Values estimated by a neural network:

Formula  Functional  Valence offset (film less substrate) [eV]
ZrOS(100)/MgTa2O6(100) heterojunction  ML-r2SCAN+rVV10 with HSE06 band edges  1.80
CuGaS2(110)/CaPtO3(010) heterojunction  ML-r2SCAN+rVV10 with HSE06 band edges  0.50
P21/c Ag2SiS3(10-1) on P42/mnm MgF2(110)  ML-r2SCAN+rVV10 with HSE06 band edges  5.30
Ar(100)/YBO3(100) heterojunction  ML-r2SCAN+rVV10 with HSE06 band edges  -4.27